Estimates for ideal, clean interfaces

With ML-predicted r2SCAN+rVV10, we obtain for cubic BaZrO3(100) on zinc-blende ZnTe(110) a work of separation of 0.5 J m⁻².

With ML-predicted r2SCAN+rVV10, we obtain for hcp Er(0001) on orthorhombic Ba3P4(100) (remark: this method failed a lab check: work of separation) a work of separation of 2.2 J m⁻².

With ML-predicted r2SCAN+rVV10, we obtain for CsCl-type NdZn(110) on tetragonal Na3PaF8(110) (remark: this method failed a lab check: work of separation) a work of separation of 1.2 J m⁻².

Calculations on fergusonite GdNbO4(110) on tetragonal PtS(101) with ML-predicted r2SCAN+rVV10 yield a work of separation of 0.9 J m⁻².

Calculations on cubic Nb3Sn(100) on rhombohedral NiS(11-20) with ML-predicted r2SCAN+rVV10 yield a work of separation of 3.5 J m⁻².

With ML-predicted r2SCAN+rVV10, we obtain for wurtzite-derived Mg2PN3(100) on orthorhombic GeS(100) a work of separation of 0.9 J m⁻².

With ML-predicted r2SCAN+rVV10, we obtain for cubic FeRh(110) on cubic Rb2Se(110) (remark: this method failed a lab check: work of separation) a work of separation of 0.9 J m⁻².

Calculations on L21 Co2MnAl(100) on hexagonal Hf(10-10) with ML-predicted r2SCAN+rVV10 yield a work of separation of 4.4 J m⁻².

Calculations on Cmcm Hf3AlN(021) on Fm-3m Ca(110) with ML-predicted r2SCAN+rVV10 yield a work of separation of 1.9 J m⁻².

Calculations on tetragonal CoSn2(100) on trigonal SrZn2As2(10-11) with ML-predicted r2SCAN+rVV10 (remark: this method failed a lab check: work of separation) yield a work of separation of 0.8 J m⁻².

Calculations on orthorhombic SrZrO3(001) on rock-salt LiF(100) with ML-predicted r2SCAN+rVV10 yield a work of separation of 0.5 J m⁻².

Calculations on chalcopyrite CuInTe2(001) on GaSe(0001) [P6_3/mmc] with ML-predicted r2SCAN+rVV10 yield a work of separation of 0.2 J m⁻².

Calculations on A15 Cr3Si(111) on AuCu3-type TmIn3(111) with ML-predicted r2SCAN+rVV10 yield a work of separation of 3.2 J m⁻².

Calculations on orthorhombic PtSi(011) on cubic YSb(100) with ML-predicted r2SCAN+rVV10 yield a work of separation of 1.4 J m⁻².

With ML-predicted r2SCAN+rVV10, we obtain for fcc Co(111) on bcc Na(111) a work of separation of 1.5 J m⁻².

With ML-predicted r2SCAN+rVV10, we obtain for WC-type MoP(10-11) on fcc Ag(111) a work of separation of 2.4 J m⁻².

Calculations on cubic AgBr(100) on tetragonal Ca4As2O(001) with ML-predicted r2SCAN+rVV10 yield a work of separation of 1 J m⁻².

Calculations on hexagonal Ti5Si3(10-10) on trigonal Ag2F(01-11) with ML-predicted r2SCAN+rVV10 yield a work of separation of 3.4 J m⁻².

With ML-predicted r2SCAN+rVV10, we obtain for hexagonal TaB2(10-11) on SnSe(100) [Pnma] (remark: this method failed a lab check: work of separation) a work of separation of 0.8 J m⁻².

Calculations on bcc Mo(100) on hexagonal Cd(0001) with ML-predicted r2SCAN+rVV10 yield a work of separation of 2.5 J m⁻².

Calculations on cubic YPt3(110) on orthorhombic CsPbBr3(010) with ML-predicted r2SCAN+rVV10 (remark: this method failed a lab check: work of separation) yield a work of separation of 1.5 J m⁻².

With ML-predicted r2SCAN+rVV10, we obtain for a film of Al(001) on NaCl(110) (rock salt structure) (remark: this method failed a lab check: a work of adhesion's change between two substrates) a work of separation of 0.3 J m⁻².

Calculations on a film of Pd(111) on Mo2N(100) (anti-anatase structure) with ML-predicted r2SCAN+rVV10 (remark: this method has passed no lab check, and failed one on pairs that react) yield a work of separation of 3.7 J m⁻².

Calculations on C15 YPt2(100) on tetragonal NbP(001) with ML-predicted r2SCAN+rVV10 yield a work of separation of 3.6 J m⁻².